According to ML-r2SCAN+rVV10, germanium dissolved at low concentration in Bi [R-3m, no. 166] has a solution enthalpy referenced to the pure solute element of 0.67 eV.

According to ML-r2SCAN on a learned potential's paths, Ni migration by the vacancy mechanism in NiV2O6 [C2/m] (charge: 2, path: the easiest) has an activation energy for migration of 1.11 eV.

According to ML-r²SCAN, Rb2Ba10MgSi5O22 [P4/m, no. 83] has a formation energy from the elements of -3.09 eV per atom.

According to ML-r2SCAN+rVV10, C50H50 glass (ρ = 2.796 g/cm³) (remark: a learned potential made the glass) has a ΔE_form of 0.25 eV per atom.

At the ML-r²SCAN level, a BaAuCu(0 1 3) slab [Imma, no. 74] shows a surface formation energy of 0.50 J/m^2.

According to ML-r²SCAN, NdS2 [P2_1/c, no. 14] has a formation energy from the elements of -2.07 eV per atom.

According to ML-r²SCAN, amorphous Ta93Zr7 oxide (remark: a learned potential made the glass) has a static relative permittivity εr of 19.5.

According to ML-r²SCAN, Ac2La4Si6O21 [C2/m, no. 12] (calculated at 300 K) has an isotopically pure κph of 1.95 W m-1 K-1.

At the ML-r2SCAN+rVV10 level, GaNdBr6 [P2_1/c, no. 14] shows an electron band mass of 1.60 m_e.

At the ML-r2SCAN with HSE06 band edges level, S_Au in CaAuScS3 [R3, no. 146] (remark: further charges may be stable) shows an acceptor ionization energy (0/-1) of 0.57 eV.

At the ML-HSE06 level, Cs_F in Cs6CdF8 [R-3, no. 148] (remark: further charges may be stable) shows an acceptor ionization energy (0/-1) of 5.74 eV.

At the ML-r²SCAN level, neutral V_Ni in NiAu3 [Pm-3m, no. 221] (μ_Ni at the Ni-rich limit) shows a formation energy of 0.08 eV.

At the ML-r2SCAN+rVV10 with HSE06 band edges level, Fm-3m CsF(100) on R3m GeTe(11-20) shows a hole barrier from CsF into GeTe of -2.35 eV.

At the ML-HSE06 level, Al_Ti in Sr6TiO8 [Fm-3m, no. 225] (remark: further charges may be stable) shows an acceptor ionization energy (0/-1) of 0.96 eV.

At the ML-r2SCAN with HSE06's shift level, amorphous Si88B8Al4 oxide (remark: a learned potential made the glass; this method failed a lab check) shows a predicted Tauc optical gap of 7.95 eV.

At the ML-HSE06 level, Br_Se in RhSbSe [P2_13, no. 198] (remark: further charges may be stable) shows a transition level ε(+1/0) measured from the VBM of 1.14 eV.

According to ML-r2SCAN+rVV10, monolayer MoTe2 on PdTe2 has an unrelaxed separation energy per unit area of 0.31 J/m^2.

According to ML-r2SCAN+rVV10 with HSE06 band edges, the MnS2(010) (Pnnm)/TiSi2-type RuAl2(111) interface has a hole barrier from MnS2 into RuAl2 of -0.93 eV.

At the ML model of a dielectric-dependent hybrid + spin-orbit coupling level, a β-Y2O3/β-Al0.75In0.5Ga0.75O3 heterostructure on β-Ga2O3(−201) (remark: this method failed a lab check) shows an electron barrier from β-Y2O3 into β-Al0.75In0.5Ga0.75O3 of -1.74 eV.

According to ML-r2SCAN with HSE06 band edges, Si on Na's site in Na3AgO2 [Ibam] (in the growth that favours it most) (remark: further charges may be stable) has an E_form (EF at midgap) of 5.97 eV.

According to ML-r²SCAN, Ba2Nb2BrClO6 [Pnma, no. 62] has a static dielectric constant κ of 28.0.

According to an ML model of a learned potential, Si0.93Mg0.07O1.047N0.589 glass has a density of 2.61 g/cc.

According to an ML model of a dielectric-dependent hybrid + spin-orbit coupling, β-Al0.5In0.25Ga1.25O3/β-Al1.5In0.25Ga0.25O3 on β-Al0.75Ga1.25O3(001) (remark: this method failed a lab check) has an electron barrier from β-Al0.5In0.25Ga1.25O3 into β-Al1.5In0.25Ga0.25O3 of 0.71 eV.

At the ML-r²SCAN level, a K2C6ON8(1 1 1) slab [Fddd, no. 70] (from the bulk band edges) shows an ionization potential (IP) of 6.31 eV.